Estimates from a network trained on simulations for materials that may not exist (not simulated directly).

When AlSbTe$_3$ [Cmc2$_1$, orthorhombic] is calculated with ML-hybrid DFT (HSE06), the reflectance below the gap is 0.29.

When the Pb (111)/Ta$_2$Si (112) interface is calculated with ML-r2SCAN+rVV10, the spacing is 2.1 Å.